Machine-learning estimates, not calculations

| formula | space group | system | method | remark | result |
|---|---|---|---|---|---|
| diamond cubic Si | Fd-3m | Ag on Si's site next to a vacancy of Si | surrogate HSE06 | - | binding energy Eb (positive means attraction) for EF at the VBM 2.77 eV |
| sapphire (alumina) | - | pair made of substitutional B on the Al site and substitutional Zn on the Al site (BAl–ZnAl) | estimated HSE06 | shallow levels aren't counted | (2+/+) double donor level above the valence band 0.27 eV |
| HfO2 | Pca21 | B on Hf's site next to C on O's site | ML-HSE06 | shallow levels aren't counted | (+/0) donor level above the valence band 3.71 eV |
| 4H-silicon carbide | - | pair made of substitutional Sn on the C site and a C monovacancy (SnC–VC) | surrogate HSE06 | - | binding energy Eb (positive means attraction) for neutral defects 2.41 eV |
| rutile tin dioxide | P4_2/mnm, No. 136 | pair made of substitutional Hf on the Sn site and substitutional N on the O site (HfSn–NO) | estimated HSE06 | - | binding energy Eb (positive means attraction) for EF at the VBM 0.39 eV |
| h-BN | P63/mmc | C on N's site next to Cl on N's site | ML-HSE06 | - | binding energy Eb (positive means attraction) for C_N[0] + Cl_N[2+] ⇌ (C_N–Cl_N)[2+] 0.21 eV |
| cubic Y2O3 | Ia-3 | Mg on Y's site next to a vacancy of Y | surrogate HSE06 | - | binding energy Eb (positive means attraction) for neutral defects 1.27 eV |
| w-aluminum nitride | - | pair made of substitutional C on the N site and substitutional Na on the Al site (CN–NaAl) | ML-HSE06 | - | binding energy Eb (positive means attraction) for C_N[+] + Na_Al[+] ⇌ (C_N–Na_Al)[2+] 3.8 eV |